* Ga2 Sr3 Zn3 (Cmcm, no. 63): ML-DFT (r2SCAN) lowest plasmon 11.1 eV